Surrogate-model predictions for real and hypothetical materials (not simulated directly).

Crystal	Method	Remark	Schottky barrier to the conduction band [eV]
NbAu2/c-BN(110)	ML-r2SCAN with HSE06 band edges	this method failed a lab check	2.9
HfNi2Ga/GaN(0001)	ML-r2SCAN with HSE06 band edges	this method failed a lab check	0.6
PdSb2/c-BN(001)	ML-r2SCAN with HSE06 band edges	this method failed a lab check	3.2
Sc5Sn3/Si(110)	ML-r2SCAN with HSE06 band edges	this method failed a lab check	0.3
ScIn3/4H-SiC(0001)	ML-r2SCAN with HSE06 band edges	this method failed a lab check	1.2
Os/AlGaN2(000-1)	ML-r2SCAN with HSE06 band edges	this method failed a lab check	2.0
CrB/Si(111)	ML-r2SCAN with HSE06 band edges	this method failed a lab check	0.6
Cr3Si on 4H-SiC(0001)	ML-r2SCAN with HSE06 band edges	this method failed a lab check	1.2